Surrogate-model predictions

| Crystal | Symmetry | System | Method | Remark | Result |
|---|---|---|---|---|---|
| hafnium zirconate | No. 7 | pair made of silver incorporated on the hafnium sublattice and a missing oxygen atom, alloy with ordered site occupancy | ML-HSE06 | shallow levels aren't counted | charge-state transition level (5-/4-) referenced to the VBM 5.53 eV |
| cubic aluminium arsenide | - | pair made of silver incorporated on the aluminum sublattice and molybdenum incorporated on the aluminum sublattice | ML-HSE06 | shallow levels aren't counted | charge-state transition level (0/+) referenced to the VBM 0.41 eV |
| rutile titanium(IV) oxide | No. 136 | pair made of interstitial carbon and interstitial hydrogen | ML-estimated HSE06 | shallow levels aren't counted | charge-state transition level (-/0) referenced to the VBM 3.19 eV |
| zincblende SiGe | - | pair made of arsenic incorporated on the germanium sublattice and interstitial fluorine, alloy with ordered site occupancy | surrogate HSE06 | shallow levels aren't counted | charge-state transition level (0/2+) referenced to the VBM 0.02 eV |
| alpha-quartz SiO2 | P3221 | Ba on Si's site next to Se on O's site | ML-HSE06 | shallow levels aren't counted | charge-state transition level (0/+) referenced to the VBM 2.68 eV |
| 2H-moly disulfide | No. 194 | pair made of carbon incorporated on the molybdenum sublattice and nitrogen incorporated on the sulfur sublattice | surrogate HSE06 | shallow levels aren't counted | charge-state transition level (-/0) referenced to the VBM 0.3 eV |
| monoclinic zirconium(IV) oxide | No. 14 | pair made of calcium incorporated on the zirconium sublattice and silicon incorporated on the oxygen sublattice | ML-predicted HSE06 | shallow levels aren't counted | charge-state transition level (0/2+) referenced to the VBM 3.25 eV |
| zircon-type hafnium(IV) silicate | - | pair made of fluorine incorporated on the oxygen sublattice and sodium incorporated on the silicon sublattice | ML-estimated HSE06 | shallow levels aren't counted | charge-state transition level (+/2+) referenced to the VBM 0.69 eV |
| hafnium(IV) oxide | No. 29 | pair made of interstitial cobalt and interstitial oxygen | ML-HSE06 | shallow levels aren't counted | charge-state transition level (-/0) referenced to the VBM 3.27 eV |
| zinc-blende InP | F-43m | Ga on P's site next to Nb on In's site | ML-predicted HSE06 | shallow levels aren't counted | charge-state transition level (+/2+) referenced to the VBM 0.23 eV |
| diamond-cubic germanium | - | pair made of substitutional bismuth and interstitial copper | ML-predicted HSE06 | shallow levels aren't counted | charge-state transition level (0/2+) referenced to the VBM 0.61 eV |
| 4H-carborundum | - | pair made of bromine incorporated on the silicon sublattice and a missing carbon atom | ML-predicted HSE06 | shallow levels aren't counted | charge-state transition level (2-/-) referenced to the VBM 3.08 eV |
| beta-Si3N4 | P63/m | Mg on Si's site next to interstitial Fe | ML-predicted HSE06 | shallow levels aren't counted | charge-state transition level (2-/-) referenced to the VBM 4.55 eV |
| rutile tin(IV) oxide | No. 136 | pair made of germanium incorporated on the tin sublattice and indium incorporated on the tin sublattice | surrogate HSE06 | shallow levels aren't counted | charge-state transition level (-/0) referenced to the VBM 0.86 eV |
| indium gallium zinc oxide | No. 10 | pair made of magnesium incorporated on the gallium sublattice and sodium incorporated on the zinc sublattice, alloy with ordered site occupancy | estimated HSE06 | shallow levels aren't counted | charge-state transition level (2-/-) referenced to the VBM 1.01 eV |
| bixbyite scandium sesquioxide | - | pair made of beryllium incorporated on the scandium sublattice and tin incorporated on the scandium sublattice | ML-predicted HSE06 | shallow levels aren't counted | charge-state transition level (0/+) referenced to the VBM 0.86 eV |